Estimated by a model fitted to DFT

crystal; functional; remark; work of separation [J/m²]
ThP(100) (Fm-3m) on TbAs(100) (Fm-3m); estimated r2SCAN+rVV10; -; 1.81
RuAl(110) (Pm-3m) on Ti5Al2C3(0001) (R-3m); estimated r2SCAN+rVV10; -; 5.01
Cr2AlC(10-10) (P6_3/mmc) on GaSb(110) (F-43m); estimated r2SCAN+rVV10; this method failed a lab check: work of separation; 1.27
In(101) (I4/mmm) on Mo3Te4(10-11) (R-3); estimated r2SCAN+rVV10; -; 0.89
P4/nmm TaMoN(001) on Im-3m W(110); estimated r2SCAN+rVV10; -; 2.92
Mo(111) (Im-3m) on ScPt(110) (Pm-3m); estimated r2SCAN+rVV10; -; 3.21
W2C(010) (Pbcn) on PtGe2(110) (Pnnm); estimated r2SCAN+rVV10; -; 2.99
Fd-3m LiGa(110) on Pnnm RuSb2(110); estimated r2SCAN+rVV10; this method failed a lab check: work of separation; 1.24